| crystal | space group | theory | predicted band gap [eV] |
|---|---|---|---|
| NaMn(SCN)₃·3H₂O | P3̄ | ML-HSE06 | 4.44 |
| K2CdBr2F2 | I4/mmm | ML-HSE06 | 4.64 |
| NaO | P4₂/mmc | ML-HSE06 | 3.87 |
| Ac₂Zr₂O₇ | Fd3̄m | ML-GW (G0W0 from HSE06) | 6.47 |
| Ga₆Si₆B₄Pt₅Au₄ | P4bm | ML-HSE06 | 0.00 |
| Rb₁₅CrTc₆AgBiO₂₄ | P2₁2₁2₁ | ML-HSE06 | 2.17 |
| Ag₈CS₆ | Pm | ML-HSE06 | 1.46 |
| Li₃Y(LaO₃)₂ | P2₁/c | ML-HSE06 | 5.39 |
| RbCoB₃O₆ | C222₁ | ML-HSE06 | 4.89 |
| Tl2Ni2US6 | P21 | ML-HSE06 | 1.43 |
| MgSO4 | Cmcm | an ML model of an optimally tuned hybrid | 10.24 |
| CuAgInZnSe₄ | I4̄ | ML-HSE06+D3 | 0.00 |
| C₁₃H₉N₃O₂ | P2₁ | ML-HSE06 | 3.05 |
| SrHf₃C₂N₂ | R3̄m | ML-HSE06 | 0.00 |
| Mo₅Si₂N₄Te₆O₂ | P3 | ML-HSE06 | 0.56 |
| RbUTaO₆ | Imma | ML-DD-RSH-CAM with spin-orbit coupling | 5.17 |
| LiPb₃SiS₄Br₃ | P6₃ | ML-DD-RSH-CAM with spin-orbit coupling | 3.52 |
| Bi₃Mn₂GaSeS₇ | P2₁/m | ML-HSE06 | 1.53 |
| Ag(O₂)F | C222₁ | ML-HSE06 | 2.24 |
| Ra₂CaSc₂O₆ | P1̄ | ML-HSE06 | 4.66 |
| AcMgPbI | C2 | ML-HSE06 with spin-orbit coupling | 0.56 |
| C₁₇H₁₆ClSeTe₂ | P1̄ | ML-HSE06 | 1.61 |
| Bi₈Cu₃RuTa₄O₂₇F | P1 | ML-HSE06 | 1.96 |
| CdBa₃Te₄ | P4̄3m | ML-HSE06 | 2.22 |
| Nb₅Ga₂Sb | I4/mcm | ML-HSE06 | 0.00 |
| Zn₄CaO₅ | R3̄m | ML-DD-RSH-CAM with spin-orbit coupling | 4.27 |
| YMnFeO₄ | Pnma | ML-GW (G0W0 from r²SCAN) | 1.91 |
| Ta2KPO4 | Pmn21 | ML-HSE06 | 1.21 |
| RbKSiS₃ | C2/m | ML-HSE06 | 3.95 |
| CaAg2InS4 | I-42m | ML-HSE06 | 0.00 |
| Ag₂MnCr₂Se₆ | C2/m | ML-HSE06 | 0.20 |
| Y₃FeCo₄As₇ | Cmce | ML-HSE06 | 0.00 |